Approximate values from a learned model for materials that may not exist (not simulated directly):

Compound	Space group	System	Functional	Remark	Transition level above valence band (0/-1) [eV]
RbSn3As3	Pnma	Rb on As's site	ML-r²SCAN with HSE06 band edges	further charges may be stable	0.45